Properties predicted by machine learning for real and hypothetical materials (not calculations)

Q: What does an ML model of the study of a defect (r²SCAN, against HSE06's band edges) give for interstitial H in Sr9Sn3O2 in P-3m1 (remark: further charges may be stable)?
A: The defect formation energy (DFE) with E_F at the center of the band gap, under defect-favoring growth conditions is 0.15 eV.

Q: What does ML-r²SCAN with HSE06 band edges give for Sc vacancy in ScAsTe3 in Pbam (in the growth that favours it most) (remark: further charges may be stable)?
A: The ΔH_f (E_F = E_VBM + E_g/2) is 0.96 eV.

Q: What does ML-r²SCAN with HSE06 band edges give for Y incorporated on the Ta sublattice (Y_Ta) in RbTaO3 in No. 12 (at the defect's most favorable μ limit) (remark: further charges may be stable)?
A: The ΔH_f (E_F = E_VBM + E_g/2) is 1.07 eV.

Q: What does ML-r²SCAN with HSE06 band edges give for Zn on Sc's site in SrCuScSe3 in P21/m (in the growth that favours it most) (remark: further charges may be stable)?
A: The ΔH_f (E_F = E_VBM + E_g/2) is 0.45 eV.

Q: What does an ML model of the study of a defect (r²SCAN, against HSE06's band edges) give for the H interstitial (H_i) in ZnAlBO4 in No. 62 (remark: further charges may be stable)?
A: The defect formation energy (DFE) with E_F at the center of the band gap, under defect-favoring growth conditions is 1.49 eV.

Q: What does ML-r²SCAN with HSE06 band edges give for Al incorporated on the Si sublattice (Al_Si) in Cu2CdSiTeSe3 in No. 8 (at the defect's most favorable μ limit) (remark: further charges may be stable)?
A: The ΔH_f (E_F = E_VBM + E_g/2) is 0.28 eV.

Task: estimate the ML model of the study of a defect (r²SCAN, against HSE06's band edges, with one trapped carrier's self-interaction removed) result for Sb incorporated on the Te sublattice (Sb_Te) in TeO2 in No. 92 (remark: further charges may be stable).
Answer: defect formation energy (DFE) with E_F at the center of the band gap, under defect-favoring growth conditions 0.44 eV

Task: estimate the ML-r²SCAN with HSE06 band edges result for F incorporated on the O sublattice (F_O) in Bi12SnO20 in No. 197 (at the defect's most favorable μ limit) (remark: further charges may be stable).
Answer: ΔH_f (E_F = E_VBM + E_g/2) -0.20 eV